Estimates from a network trained on simulations for real and hypothetical materials (not first-principles results).

compound; symmetry; functional; optical reflectivity R at 550 nm [%]
orthorhombic La2Ni8Se; Amm2; ML-r²SCAN; 57.3